# Machine-learning estimates for known or invented materials (not calculations)

Ni4Pt5Ag (P4/mmm) | ML-r²SCAN | spin polarisation of current 36 %